Source of all values: a machine-learned model estimating the named method's output, not calculations or measurements. Some random noise has been added.

Checked the estimated HSE06 neutral-pair binding energy for the Al-on-Ge substitution in the first coordination shell of Y occupying one Ge site in Ge and got about 0.9 eV.
For reference, the estimated HSE06 binding energy (energy released when two neutral defects form a neutral pair) for the Br-on-O substitution next to the Au interstitial in monoclinic HfO2 is about 2.7 eV.
Evaluating the defect-pair binding energy (all species neutral, positive for attraction) for the 1NN complex of a single B interstitial with an interstitial Na atom in Si2N2O with estimated HSE06 gives about 1.84 eV.
Estimated relaxed work of adhesion for Pd(111) on rock salt-type CaO(110) with an amount of Ti equivalent to 0.50 ML between them (remark: this method failed a lab check: a work of adhesion's change between two substrates) (estimated r2SCAN+rVV10): 2.5 J/m².
Modelling a single Zn atom replacing In adjacent to Bi at a site normally held by O in In2O3 (Ia-3) with estimated HSE06, one finds that the neutral binding energy (referenced to the two isolated neutral defects, positive if pairing is favoured) is about 2.2 eV.
For the dopant segregation energy of the Ta_i defect in the interfacial region of ScIr/Si(110) (remark: an idealized interface), estimated r2SCAN yields about -1.5 eV.
The estimated r2SCAN data give the segregation energy (dopant energy at the best interface site minus that inside the semiconductor) for a substitutional Al atom at the junction of YZn and Si(110) (remark: an idealized interface) as -1.7 eV.
Based on estimated r2SCAN, the work of adhesion (energy per area to part the interface into relaxed surfaces, leaving the impurity where the energy is lower) for the NiAl(110)/CoSi2(111) (fluorite structure) interface after the addition of S at a dose of 4.1e14 cm^-2 (remark: not checked against measurements) is estimated at 0.5 J/m2.
Our estimated r2SCAN+rVV10 estimate of the relaxed separation energy per unit area for NiAl(110) in contact with α-MoB-type WB(110) across an interface containing Mn at an areal density of 8.9 nm^-2 (remark: this method has passed no lab check, and failed one on pairs that react) is 4.2 J/m².
Next is a complex of a single Co atom replacing Si and the N_Ge substitutional defect at nearest-neighbour separation in SiGe, ordered as zinc blende (the real alloy is random) (remark: all defects neutral), where estimated HSE06 puts the pair binding energy at 1.7 eV.
We report the estimated r2SCAN+rVV10 work of separation (relaxed separated slabs minus the joined interface, per unit area, with the impurity on its preferred side) for Pt(001)/O-ended delafossite-type PdCoO2(0001) with C impurities at 1.3e15 cm⁻² between film and substrate (remark: this method has passed no lab check, and failed one on pairs that react) as 1.9 J/m².
Entry for an interface holding a sheet density of 1.2e15 P atoms per cm² between V(110) and TiO2(100) (rutile structure) (remark: this method failed a lab check: a work of adhesion's change between two substrates): estimated r2SCAN+rVV10 separation energy per unit area (after relaxation, impurity kept on the side that minimizes the energy) = 0.1 J/m².
Applied to Pd(111) on rock salt-type TiN(110) with O at 6.8 atoms per nm² between them (remark: not checked against measurements), estimated r2SCAN gives the relaxed separation work (lower of the values for leaving the impurity on the film or on the substrate) as 0.7 J/m2.
